Surrogate-model predictions

| Formula | Method | Remark | Result |
|---|---|---|---|
| Fd-3m LiZn(111) grown on Pmmn Cu3Sn(100) | ML-r2SCAN+rVV10 | - | work per unit area to separate the interface into two free surfaces 1.57 J m-2 |
| Pm-3m MgAg(110) grown on C2/c SrAl4O7(001) | ML-r2SCAN+rVV10 | this method failed a lab check: work of separation | work per unit area to separate the interface into two free surfaces 1.41 J m-2 |
| Pm-3m ScRh3(110) grown on Fd-3m CoAl2O4(100) | ML-r2SCAN+rVV10 | this method failed a lab check: work of separation | work per unit area to separate the interface into two free surfaces 3.04 J m-2 |
| Fm-3m Pt(111) grown on I4/mcm SrS2(100) | ML-r2SCAN+rVV10 | this method failed a lab check: work of separation | work per unit area to separate the interface into two free surfaces 1.89 J m-2 |
| Im-3m Mo(110) grown on P63/mmc Zr(0001) | ML-r2SCAN+rVV10 | - | work per unit area to separate the interface into two free surfaces 4.47 J m-2 |
| Pmmn Ag3Sn(001) grown on Cmcm ZrSi(010) | ML-r2SCAN+rVV10 | - | work per unit area to separate the interface into two free surfaces 1.69 J m-2 |
| I4/mmm Gd2BiO2(101) grown on Pm-3m NbRh3(100) | ML-r2SCAN+rVV10 | - | work per unit area to separate the interface into two free surfaces 2.35 J m-2 |
| I4/mmm TaNi2(001) on I4/mcm Zr2Ni(110) | ML-r2SCAN+rVV10 | - | work per unit area to separate the interface into two free surfaces 4.35 J m-2 |
| Pm-3m SrHg(111) on P63/mmc Ta3AlC2(0001) | ML-r2SCAN+rVV10 | - | work per unit area to separate the interface into two free surfaces 2.54 J m-2 |
| P6/mmm NbB2(10-11) grown on I4/mmm Ca4Sb2O(001) | ML-r2SCAN+rVV10 | this method failed a lab check: work of separation | work per unit area to separate the interface into two free surfaces 1.12 J m-2 |
| I4/mcm W2B(211) grown on R3m GeTe(11-20) | ML-r2SCAN+rVV10 | this method failed a lab check: work of separation | work per unit area to separate the interface into two free surfaces 2.48 J m-2 |
| Pm-3m TiRu(110) on P-1 Bi4O7(010) | ML-r2SCAN+rVV10 | this method failed a lab check: work of separation | work per unit area to separate the interface into two free surfaces 2.92 J m-2 |
| P63/mmc BaAgP(10-10) grown on I41/amd ZrSiO4(110) | ML-r2SCAN+rVV10 | - | work per unit area to separate the interface into two free surfaces 0.37 J m-2 |
| P21/m HfSe3(001) grown on R-3m RbLuSe2(0001) | ML-r2SCAN+rVV10 | - | work per unit area to separate the interface into two free surfaces 0.33 J m-2 |
| I4/mcm Nb5Si3(101) grown on P21/c MoO2(10-1) | ML-r2SCAN+rVV10 | - | work per unit area to separate the interface into two free surfaces 2.65 J m-2 |
| interface between Nb(110) and Mo2N(001) (anti-anatase type) | ML-r2SCAN+rVV10 | this method has passed no lab check, and failed one on pairs that react | reversible work per unit area to separate the interface into two free surfaces 4.13 J m-2 |
| P4/mmm NbRu(101) grown on Pnma ZrGe(001) | ML-r2SCAN+rVV10 | - | work per unit area to separate the interface into two free surfaces 3.39 J m-2 |
| interface between Be(0001) and PtSi(111) (MnP type) | ML-r2SCAN+rVV10 | this method has passed no lab check, and failed one on pairs that react | reversible work per unit area to separate the interface into two free surfaces 2.4 J m-2 |
| Fm-3m MgO(100) on R-3m KPrS2(10-14) | ML-r2SCAN+rVV10 | - | work per unit area to separate the interface into two free surfaces 0.41 J m-2 |
| Pnma ZrGe(001) grown on Cmce CoGe2(110) | ML-r2SCAN+rVV10 | - | work per unit area to separate the interface into two free surfaces 2.58 J m-2 |
| Im-3m V(110) grown on P-3m1 Sm2O2S(0001) | ML-r2SCAN+rVV10 | this method failed a lab check: work of separation | work per unit area to separate the interface into two free surfaces 2.6 J m-2 |
| I4/mmm Pt2Si(100) on Fm-3m BaS(100) | ML-r2SCAN+rVV10 | this method failed a lab check: work of separation | work per unit area to separate the interface into two free surfaces 0.95 J m-2 |
| Pm-3m TbHg(100) grown on Im-3m Nb(110) | ML-r2SCAN+rVV10 | - | work per unit area to separate the interface into two free surfaces 3.04 J m-2 |
| Fm-3m ZrC(100) grown on R-3c AlF3(01-12) | ML-r2SCAN+rVV10 | this method failed a lab check: work of separation | work per unit area to separate the interface into two free surfaces 0.45 J m-2 |
| Fm-3m Pt(100) grown on P63mc PbI2(0001) | ML-r2SCAN+rVV10 | this method failed a lab check: work of separation | work per unit area to separate the interface into two free surfaces 0.91 J m-2 |
| interface between Sc(0001) and TiSi2(001) (C49 structure) | ML-r2SCAN+rVV10 | this method has passed no lab check, and failed one on pairs that react | reversible work per unit area to separate the interface into two free surfaces 3.53 J m-2 |
| interface between Ir(001) and B-terminated TiB2(0001) (aluminium diboride type) | ML-r2SCAN+rVV10 | this method has passed no lab check, and failed one on pairs that react | reversible work per unit area to separate the interface into two free surfaces 5.46 J m-2 |
| Fm-3m ZrO2(111) grown on Fm-3m GeTe(111) | ML-r2SCAN+rVV10 | - | work per unit area to separate the interface into two free surfaces 0.63 J m-2 |
| Fm-3m HoS(100) grown on Pm-3m LaAlO3(110) | ML-r2SCAN+rVV10 | this method failed a lab check: work of separation | work per unit area to separate the interface into two free surfaces 1.32 J m-2 |
| I4/mcm Hf2Ge(112) grown on Fm-3m Co2FeAl(111) | ML-r2SCAN+rVV10 | - | work per unit area to separate the interface into two free surfaces 4.11 J m-2 |
| F-43m CdS(110) grown on I-4 ZnAl2Te4(100) | ML-r2SCAN+rVV10 | - | work per unit area to separate the interface into two free surfaces 0.21 J m-2 |
| F-43m BAs(110) grown on Pnma LaInO3(001) | ML-r2SCAN+rVV10 | - | work per unit area to separate the interface into two free surfaces 2.09 J m-2 |